ML estimates for possibly hypothetical materials.

When the (010) Ca2Bi3P3H6O9 surface in Cc, monoclinic is calculated with ML-r2SCAN+rVV10, the surface formation energy is 0.51 J m⁻².
When PbSn4O10 in P4_2/mnm, tetragonal is calculated with ML-r2SCAN+rVV10, the predicted E_gap is 1.06 eV.
We ran ML-r2SCAN+rVV10 on Cmcm YSi(010) on Pnma SrCaSi(001) (remark: this method failed a lab check) and found that its ideal work of separation (W_sep) is 1.12 J m⁻².
When Pt3Sn(111) on top of TaN-ended TaN(11−21) (ε-TaN structure) is calculated with ML-r2SCAN+rVV10 (remark: this method failed a lab check), the separation work is 3.12 J m⁻².
When hexagonal MoS2(0001)/K2PtS2(011) is calculated with ML-r2SCAN+rVV10 with HSE06 band edges, the hole barrier from MoS2 into K2PtS2 is -0.60 eV.
When a dilute Y solute in Ga in I4/mmm is calculated with ML-DFT-r2SCAN, the dissolution energy from the elemental solute is -1.38 eV.
When ZnRh2O4(110)/AlInP2(112) [zincblende (110)] is calculated with ML-r2SCAN+rVV10 (remark: this method failed a lab check), the ideal work of separation (W_sep) is 2.83 J m⁻².
We ran ML-DFT-r2SCAN on the (023) ScIrAl surface in Cmcm, orthorhombic and found that its surface formation energy is 1.73 J m⁻².
When amorphous Ge67Mo19La14 oxide is calculated with ML-r2SCAN+rVV10 (remark: a learned potential made the glass), the gravimetric density is 4.51 g/cm³.
When a-LaNdO3 on top of 1L MoS2 is calculated with ML-r2SCAN with hybrid band edges (remark: a learned potential made the glass; this method failed a lab check; 4f levels left out), the electron barrier height is 3.60 eV.
When ordered CaNiGe0.5Si0.5 in P4mm, tetragonal is calculated with ML-DFT-r2SCAN, the incompressibility is 64 GPa.
When the (124) TaVMo2B4 surface in Amm2, orthorhombic is calculated with ML-RPBE, the energy of adsorption of CO (GGA-RPBE) is -1.54 eV.
When Y2RhCu3 in P-1 is calculated with ML-DFT-r2SCAN, the formation energy from the elements is -0.37 eV/atom.
We ran ML-HSE06 + spin-orbit coupling on AlAs0.8125P0.1875/GaAs0.9375P0.0625 on Al0.1875Ga0.8125P(001) (remark: this method failed a lab check) and found that its hole barrier from AlAs0.8125P0.1875 into GaAs0.9375P0.0625 is -0.69 eV.
When a La vacancy defect in La3N4H3 in I4mm, tetragonal is calculated with ML-r2SCAN with HSE06 band edges (remark: further charges may be stable), the (0/1+) CTL above the VBM is 0.68 eV.
When Na2U2GaSiPt2 in R3m, rhombohedral is calculated with ML-r2SCAN+rVV10, the formation energy from the elements is -0.54 eV/atom.